Calculated results with some random noise added

* α-Al2O3 (R-3c), Si on Al's site next to Zn on Al's site: approximate HSE06 (remark: some electrons of Si_Al–Zn_Al(-4) may be the host's own; Si_Al–Zn_Al(-4) may not be converged; some electrons of Si_Al(-3) may be the host's own) binding energy (positive if they attract) (Si_Al(-3) + Zn_Al(-1) → Si_Al–Zn_Al(-4)) -1.02 eV